Estimates, from a fitted model

# ML-estimated work function [eV]; ML-estimated formation enthalpy [eV/atom]; ML-estimated room-temperature thermal conductivity [W/(cm K)]; ML-estimated θ_D [K]; ML-estimated polycrystalline shear modulus [gigapascals]
Cu3Co3Bi4O12 is 5.63 -1.17 0.022 277 34.8
CdRb₃Br₅ is 4.14 -1.76 0.0065 129 6.8
Cs₃Sb₃As₄ is 3.16 -0.41 0.0068 132 7.7
BaFe₁.₃Co₀.₇As₂ is 3.07 -0.63 0.020 303 41.8
Pd₂Y is 3.54 -0.85 0.24 268 46.4
Te₂Se is 5.01 -0.03 0.015 155 14.7
boron diselenide (BSe₂) is 4.95 -0.22 0.051 175 8.9
Li2CdSiSe4 is 5.05 -0.97 0.017 235 15.6
TbSn₁.₆₇Si₀.₃₃ is 4.06 -0.68 0.15 244 38.6
Pb₀.₈Tl₀.₂ is 3.95 -0.04 0.19 94.2 9.0
La0.04Sr0.96B6 is 3.06 -0.48 0.23 804 113
Ag6Cd3S3Sc2Te6 is 4.93 -0.59 0.0037 159 14.6
Sn₃Cu₂Co₂Ce is 4.12 -0.32 0.10 288 50